Learned estimates of DFT results for possibly hypothetical materials.

crystal & theory & remark & material density [g/cm^3] \\
\hline
amorphous As-Ge-Se (30 at.% Ge and 25 at.% Se, balance As) & ML-r²SCAN+rVV10 & a learned potential made the glass & 4.8 \\
amorphous Hf76Mg21Sc3 oxide & ML-r²SCAN+rVV10 & a learned potential made the glass & 8.5 \\